Nominal ML-estimated room-temperature thermal conductivity of AgTl2F3: 0.237 W/(m K)
-- ML-estimated thermal conductivity of Ga0.99Al0.01As is 22.5 W/(m K)
Table 1. Selected properties of Cs2SiS3. ML-estimated thermal conductivity: 0.8 W/(m K)